amorphous Te50Si34Hf16 oxide was studied in ML-r2SCAN (remark: a learned potential made the glass), where its ε(0) equals 11.9. Within ML-r2SCAN, amorphous 51.6Y2O3-23ZrO2-12.3Nb2O5-13.1TiO2 (mol%) (remark: a learned potential made the glass) is found to have an ε(0) of 21.3. a-H63Si27N7B3 (1.956 g/cc) was studied in ML-r2SCAN (remark: a learned potential made the glass), where its ε(0) equals 6.97. Within ML-r2SCAN, a-Si17Se64Te19 (remark: a learned potential made the glass) is found to have an ε(0) of 10.3. Within ML-r2SCAN, a-Al0.79Si0.21O0.705N0.6 (remark: a learned potential made the glass) is found to have an ε(0) of 9.1. Within ML-r2SCAN, amorphous Al67Zr25B8 oxynitride with 50% N (remark: a learned potential made the glass) is found to have an ε(0) of 13.8. amorphous 51.2HfO2-19Al2O3-29.8ZrO2 (mol%) was studied in ML-r2SCAN (remark: a learned potential made the glass), where its ε(0) equals 17.2. amorphous Ni48Si35Al17 oxide was studied in ML-r2SCAN (remark: a learned potential made the glass), where its ε(0) equals 7.6.